formula	space group	method	electron effective mass [mₑ]
LiThBr5	C2/c	ML-r2SCAN+U	20.8
Ca6TeSe3S2	C2/m	ML-r2SCAN+rVV10	0.41
NaLaCl4	P2/m	ML-r2SCAN+rVV10	5.9
CsZnAsTe3	P1	ML-r2SCAN+rVV10	0.64